Surrogate-model predictions

At the ML-predicted r2SCAN+rVV10 level, I-42m V3S(100) on Fm-3m LaTe(100) shows a work of separation per unit area of 2.01 J/m^2.
According to ML-predicted r2SCAN+rVV10, an α-Th(111)/orthorhombic CaH2(001) junction (remark: this method failed a lab check: work of separation) has a work of separation per unit area of 1.4 J/m^2.
According to ML-predicted r2SCAN+rVV10, a hexagonal BeO(0001)B/orthorhombic Si2N2O(100) junction has a work of separation per unit area of 4.08 J/m^2.
According to ML-predicted r2SCAN+rVV10, Fm-3m InTe(111) on Pm-3m MgPd(110) has a work of separation per unit area of 1.41 J/m^2.
At the ML-predicted r2SCAN+rVV10 level, a hexagonal Mg(10-10)/orthorhombic SiS2(100) junction (remark: this method failed a lab check: work of separation) shows a work of separation per unit area of 0.19 J/m^2.
At the ML-predicted r2SCAN+rVV10 level, a rhombohedral Ti5Al2C3(0001)/trigonal CaMg2Bi2(0001) junction (remark: this method failed a lab check: work of separation) shows a work of separation per unit area of 2.23 J/m^2.
According to ML-predicted r2SCAN+rVV10, a cubic LuPd(110)/PuBr3-type DyCl3(010) junction (remark: this method failed a lab check: work of separation) has a work of separation per unit area of 0.99 J/m^2.
At the ML-predicted r2SCAN+rVV10 level, an orthorhombic PdSi(011)/monoclinic Nb2O5(100) junction (remark: this method failed a lab check: work of separation) shows a work of separation per unit area of 1.11 J/m^2.
At the ML-predicted r2SCAN+rVV10 level, a cubic HfN(100)/cubic SiGe(110) junction (remark: this method failed a lab check: work of separation) shows a work of separation per unit area of 2.37 J/m^2.
According to ML-predicted r2SCAN+rVV10, a hexagonal Hf5Si3(10-10)/hexagonal Re(10-10) junction has a work of separation per unit area of 5.29 J/m^2.
According to ML-predicted r2SCAN+rVV10, an orthorhombic PtSi(101)/face-centered cubic Pd(100) junction has a work of separation per unit area of 3.66 J/m^2.
According to ML-predicted r2SCAN+rVV10, a hexagonal Nb4AlC3(0001)/bcc Cs(110) junction has a work of separation per unit area of 0.87 J/m^2.
According to ML-predicted r2SCAN+rVV10, a hexagonal LaZn5(10-10)/hexagonal Cr2AlC(10-10) junction has a work of separation per unit area of 2.1 J/m^2.
According to ML-predicted r2SCAN+rVV10, Fd-3m ZnGa2O4(110) on Fd-3m ZnCr2O4(110) has a work of separation per unit area of 4.4 J/m^2.
At the ML-predicted r2SCAN+rVV10 level, a tetragonal WSi2(110)/monoclinic Gd3BiO3(001) junction (remark: this method failed a lab check: work of separation) shows a work of separation per unit area of 1.6 J/m^2.
At the ML-predicted r2SCAN+rVV10 level, a monoclinic ScTaO4(110)/ferroelectric orthorhombic HfO2(100) junction shows a work of separation per unit area of 2.04 J/m^2.